1. Cr2SiO8 [Pmn2_1]: ML-r2SCAN meta-GGA average sound velocity 3.0 km/s